Surrogate-model predictions

Task: estimate the ML-r2SCAN+rVV10 result for Im-3m Fe (100) covered by Fd-3m YPt2 (111).
Answer: work of separation (WoS) 3.27 J m⁻²

Q: What does ML-r2SCAN+rVV10 give for Ru (0001) in contact with K-terminated KMgF3 (001) (remark: this method failed a lab check: a work of adhesion's change between two substrates)?
A: The interfacial cleavage energy is 0.36 J m⁻².

Q: What does ML-r2SCAN+rVV10 give for Fd-3m LaRu2 (110) covered by I4/mmm Pa (101)?
A: The work of separation (WoS) is 5.12 J m⁻².

Task: estimate the ML-r2SCAN+rVV10 result for Cmcm HfSi2 (010) covered by I4_1/amd Sn (100).
Answer: work of separation (WoS) 2.24 J m⁻²

Q: What does ML-r2SCAN+rVV10 give for Pn-3m Ag2O (100) covered by Im-3m Nb (100) (remark: this method failed a lab check: work of separation)?
A: The work of separation (WoS) is 5.71 J m⁻².

Q: What does ML-r2SCAN+rVV10 give for P-6c2 BaTiSi3O9 (0001) covered by P6_3/mmc BN (0001)?
A: The work of separation (WoS) is 0.41 J m⁻².

Task: estimate the ML-r2SCAN+rVV10 result for Pm-3m VIr3(100) on Pnnm NiSb2(010).
Answer: work of separation (WoS) 3.44 J m⁻²

Task: estimate the ML-r2SCAN+rVV10 result for Pm-3m SrZrO3(110) on I-42d CuGaTe2(110).
Answer: work of separation (WoS) 1.15 J m⁻²

Task: estimate the ML-r2SCAN+rVV10 result for Fm-3m ScS (100) covered by Pm-3m SrMg (110).
Answer: work of separation (WoS) 0.84 J m⁻²

Task: estimate the ML-r2SCAN+rVV10 result for I-4 Cu2ZnSnSe4 (100) covered by Fm-3m Ag (111) (remark: this method failed a lab check: work of separation).
Answer: work of separation (WoS) 1.09 J m⁻²

Task: estimate the ML-r2SCAN+rVV10 result for I4/mmm VNi3 (101) covered by P6_3/mmc Be (10-11).
Answer: work of separation (WoS) 5.15 J m⁻²

Task: estimate the ML-r2SCAN+rVV10 result for Pnma SnS (100) covered by P-6m2 MoC (10-10) (remark: this method failed a lab check: work of separation).
Answer: work of separation (WoS) 0.77 J m⁻²

Q: What does ML-r2SCAN+rVV10 give for P-43m Cu3TaTe4 (110) covered by I4/mmm Pa (101) (remark: this method failed a lab check: work of separation)?
A: The work of separation (WoS) is 1.86 J m⁻².

Q: What does ML-r2SCAN+rVV10 give for Pm-3m YbPd (111) covered by P4/mbm Ta3B2 (110)?
A: The work of separation (WoS) is 3.26 J m⁻².

Task: estimate the ML-r2SCAN+rVV10 result for Pm-3m TbMg(100) on Pm-3n Nb3Pt(110).
Answer: work of separation (WoS) 3.59 J m⁻²

Task: estimate the ML-r2SCAN+rVV10 result for Pnnm FeSe2 (001) covered by I4_1/amd Sn (100) (remark: this method failed a lab check: work of separation).
Answer: work of separation (WoS) 1.13 J m⁻²